Machine-learning estimates, not calculations

gallium mononitride, complex of an interstitial K atom and an interstitial vanadium atom | estimated HSE06 | complex binding energy ((K$_\text{i}$-vanadium$_\text{i}$)$^{4+}$ from K$_\text{i}^{+}$ + vanadium$_\text{i}^{3+}$, energy cost of separating the pair) -1.04 eV
CuAu-I ordered In$_{0.5}$Ga$_{0.5}$As in P$\bar{4}$m2, No. 115, Ge-Hf pair (Ge$_\text{In}$–Hf$_\text{Ga}$), an ordered alloy | ML-estimated HSE06 | complex binding energy ((Ge$_\text{In}$-Hf$_\text{Ga}$)$^{2+}$ from Ge$_\text{In}^{+}$ + Hf$_\text{Ga}^{+}$, energy cost of separating the pair) -0.23 eV
germanium, Bi-N pair (Bi$_\text{Ge}$–N$_\text{Ge}$) | estimated HSE06 | complex binding energy ((Bi$_\text{Ge}$-N$_\text{Ge}$)$^{0}$ from Bi$_\text{Ge}^{+}$ + N$_\text{Ge}^{-}$, energy cost of separating the pair) 1.32 eV
aluminium nitride, vacancy-Ni pair (V$_\text{N}$–Ni$_\text{i}$) | surrogate HSE06 | complex binding energy ((V$_\text{N}$-Ni$_\text{i}$)$^{+}$ from V$_\text{N}^{+}$ + Ni$_\text{i}^{0}$, energy cost of separating the pair) 1.19 eV
zinc monoxide, Se-Y pair (Se$_\text{O}$–Y$_\text{Zn}$) | ML-estimated HSE06 | complex binding energy (neutral pair from neutral constituents, energy cost of separating the pair) -0.12 eV
alpha-quartz silicon(IV) oxide in P3$_{2}$21, No. 154, Sn-Sn pair (Sn$_\text{Si}$–Sn$_\text{Si}$) | ML-estimated HSE06 | complex binding energy ((Sn$_\text{Si}$-Sn$_\text{Si}$)$^{2-}$ from Sn$_\text{Si}^{-}$ + Sn$_\text{Si}^{-}$, energy cost of separating the pair) -0.32 eV
zinc-blende GaAs in F-43m, S on As's site next to interstitial Fe | ML-HSE06 | complex binding energy ((S$_\text{As}$-Fe$_\text{i}$)$^{+}$ from S$_\text{As}^{+}$ + Fe$_\text{i}^{0}$, energy cost of separating the pair) 0.07 eV
monoclinic gallia, K-Nb pair (K$_\text{Ga}$–Nb$_\text{Ga}$) | ML-predicted HSE06 | complex binding energy (Fermi energy at the conduction band edge, energy cost of separating the pair) 0.33 eV
C-type scandium(III) oxide, Ga-N pair (Ga$_\text{Sc}$–N$_\text{O}$) | ML-estimated HSE06 | complex binding energy (neutral pair from neutral constituents, energy cost of separating the pair) 0.42 eV
rutile (titanium(IV) oxide), Mn-S pair (Mn$_\text{Ti}$–S$_\text{O}$) | ML-predicted HSE06 | complex binding energy ((Mn$_\text{Ti}$-S$_\text{O}$)$^{-}$ from Mn$_\text{Ti}^{-}$ + S$_\text{O}^{0}$, energy cost of separating the pair) 0.19 eV
m-hafnium dioxide, Ba-C pair (Ba$_\text{Hf}$–C$_\text{i}$) | surrogate HSE06 | complex binding energy ((Ba$_\text{Hf}$-C$_\text{i}$)$^{2-}$ from Ba$_\text{Hf}^{2-}$ + C$_\text{i}^{0}$, energy cost of separating the pair) 0.93 eV
4H-carborundum in P6$_{3}$mc, No. 186, B-Mg pair (B$_\text{Si}$–Mg$_\text{C}$) | ML-predicted HSE06 | complex binding energy ((B$_\text{Si}$-Mg$_\text{C}$)$^{0}$ from B$_\text{Si}^{-}$ + Mg$_\text{C}^{+}$, energy cost of separating the pair) 2.28 eV
diamond cubic Si in Fd-3m, Ag on Si's site next to H on Si's site | ML-predicted HSE06 | complex binding energy (neutral pair from neutral constituents, energy cost of separating the pair) 1.96 eV
α-aluminium oxide in R$\bar{3}$c, No. 167, Nb-O pair (Nb$_\text{Al}$–O$_\text{i}$) | ML-HSE06 | complex binding energy ((Nb$_\text{Al}$-O$_\text{i}$)$^{3-}$ from Nb$_\text{Al}^{-}$ + O$_\text{i}^{2-}$, energy cost of separating the pair) 0.28 eV
rutile germanium oxide, vacancy-Cr pair (V$_\text{Ge}$–Cr$_\text{i}$) | ML-estimated HSE06 | complex binding energy (neutral pair from neutral constituents, energy cost of separating the pair) 8.25 eV
indium monophosphide, Ag-Li pair (Ag$_\text{In}$–Li$_\text{i}$) | estimated HSE06 | complex binding energy (neutral pair from neutral constituents, energy cost of separating the pair) 1.66 eV
CaF2 in Fm-3m, Y on Ca's site next to interstitial Na | ML-predicted HSE06 | complex binding energy (neutral pair from neutral constituents, energy cost of separating the pair) 1.46 eV
bixbyite indium sesquioxide in Ia$\bar{3}$, No. 206, F-O pair (F$_\text{O}$–O$_\text{i}$) | ML-HSE06 | complex binding energy (Fermi energy at the conduction band edge, energy cost of separating the pair) 1.88 eV
molybdenite (molybdenum(IV) sulfide) in P6$_{3}$/mmc, No. 194, Lu-Ni pair (Lu$_\text{Mo}$–Ni$_\text{Mo}$) | ML-predicted HSE06 | complex binding energy (Fermi energy at the valence band edge, energy cost of separating the pair) 0.25 eV
monoclinic zirconium oxide in P2$_{1}$/c, No. 14, Be-C pair (Be$_\text{Zr}$–C$_\text{Zr}$) | surrogate HSE06 | complex binding energy ((Be$_\text{Zr}$-C$_\text{Zr}$)$^{3+}$ from Be$_\text{Zr}^{+}$ + C$_\text{Zr}^{2+}$, energy cost of separating the pair) 1.29 eV
rutile tin(IV) oxide, In-Ni pair (In$_\text{Sn}$–Ni$_\text{Sn}$) | ML-predicted HSE06 | complex binding energy ((In$_\text{Sn}$-Ni$_\text{Sn}$)$^{-}$ from In$_\text{Sn}^{-}$ + Ni$_\text{Sn}^{0}$, energy cost of separating the pair) 0.21 eV
HfZrO4 in Pc, Mg on Hf's site next to interstitial Cr, an ordered alloy | ML-predicted HSE06 | complex binding energy ((Mg$_\text{Hf}$-Cr$_\text{i}$)$^{2+}$ from Mg$_\text{Hf}^{2-}$ + Cr$_\text{i}^{4+}$, energy cost of separating the pair) 2.74 eV
sinoite (disilicon dinitride oxide), vacancy-Fe pair (V$_\text{Si}$–Fe$_\text{i}$) | ML-estimated HSE06 | complex binding energy ((V$_\text{Si}$-Fe$_\text{i}$)$^{0}$ from V$_\text{Si}^{-}$ + Fe$_\text{i}^{+}$, energy cost of separating the pair) 4.48 eV
zinc blende Si$_{0.5}$Ge$_{0.5}$ in F$\bar{4}$3m, No. 216, Mg-Sb pair (Mg$_\text{Ge}$–Sb$_\text{Si}$), an ordered alloy | ML-HSE06 | complex binding energy ((Mg$_\text{Ge}$-Sb$_\text{Si}$)$^{-}$ from Mg$_\text{Ge}^{2-}$ + Sb$_\text{Si}^{+}$, energy cost of separating the pair) 1.07 eV